Properties predicted by machine learning for materials that may not exist (not calculations)

According to ML-r2SCAN+rVV10, bilayer Sr3Cu2O4Cl2 (remark: this method failed a lab check) has a separation work of 0.34 J/m2.
According to ML-r2SCAN+rVV10, bilayer Li2Pb(OH)6 (remark: this method failed a lab check) has a separation work of 0.51 J/m2.
At the ML-r2SCAN+rVV10 level, MnBi2Te4 in bilayer form (remark: this method failed a lab check) shows a separation work of 0.30 J/m2.
According to ML-r2SCAN+rVV10, YBr3 in bilayer form (remark: this method failed a lab check) has a separation work of 0.16 J/m2.
At the ML-r2SCAN+rVV10 level, HfTe2 in bilayer form (remark: this method failed a lab check) shows a separation work of 0.31 J/m2.
According to ML-r2SCAN+rVV10, TlSiCl3 in bilayer form (remark: this method failed a lab check) has a separation work of 0.21 J/m2.
According to ML-r2SCAN+rVV10, bilayer SrAl2Se4 (remark: this method failed a lab check) has a separation work of 0.26 J/m2.
At the ML-r2SCAN+rVV10 level, AlGeS3 in bilayer form (remark: this method failed a lab check) shows a separation work of 0.25 J/m2.